Estimates, from a fitted model

Columns: ML-estimated band gap [electronvolts]; ML-estimated enthalpy of formation from the elements [eV/at.]; ML-estimated fusion temperature [kelvin]; ML-estimated modulus of rigidity [GPa]; ML-estimated Young's modulus [GPa]
CsNb3(WO6)2 is 1.69 -2.57 1737 62 161
Te0.6S0.4 is 1.19 0.00 603 13.3 34.5
Rb2NaFeBr6 is 1.70 -1.51 769 8.0 20.4
Ca3In3N5 is 1.66 -0.62 1636 61 153
Nd2Te4.7Re0.3O13 is 2.62 -1.91 1226 28.2 71
HgIF is 2.68 -0.97 619 9.5 25.1
SbIO is 2.27 -0.93 747 15.2 37.3
LiPHgS4 is 2.94 -0.62 901 15.1 39.1
LaISe is 2.93 -2.06 1495 16.8 44.0
CrFS is 1.78 -1.80 1290 34.5 84
Sr0.05Ba0.95Tm2Se4 is 2.21 -2.20 1843 29.3 74
HgSe4SbCu2 is 0.64 -0.26 883 19.8 52
In0.9AgSn0.1O2 is 2.99 -1.25 1510 34.1 92
RbAg6H3Se2 is 1.56 -0.16 795 14.3 38.3
KSr2As3O10 is 4.74 -2.20 1324 30.9 79
Ce0.58CuAl0.42S2 is 2.02 -1.38 1511 32.8 86
tetragonal La0.95Sm0.05ZnAsO [P4/nmm, tetragonal] is 1.49 -2.02 1856 42.8 103
Rb3HgCl5 is 4.08 -1.77 712 5.7 14.9
KY0.15Al0.85Se2 is 3.01 -1.43 1122 11.1 28.2
AgGa(SbS3)2 is 1.87 -0.40 850 15.6 39.0
orthorhombic Sr2Dy2O7 [Imma, orthorhombic] is 4.45 -3.07 2026 54 134
Na2Cs4CdIn2Br14 is 3.40 -1.59 797 8.1 20.6
Rb2Mo3Se1.8Te1.2O16 is 3.12 -1.67 927 20.5 53
rhombohedral CdTe3P [R-3, rhombohedral] is 1.49 -0.19 864 14.0 35.5
CeErS2.88Se0.12 is 1.40 -2.37 1917 36.0 91
CdSnBr is 1.59 -0.54 615 11.0 29.1
LaHSe is 2.16 -1.69 1787 44.3 109
trigonal PbI1.8H0.2 [P-3m1, trigonal] is 2.25 -0.54 630 7.3 18.9
GaCd2AgSe4 is 1.44 -0.60 1224 16.7 46.4
PtAg2O3 is 1.00 -0.39 1136 24.9 66
Ga0.9Hg0.1Sb0.85Te0.15 is 0.65 -0.23 909 28.4 71
In4.31Bi21.69S38 is 1.05 -0.37 1067 20.4 50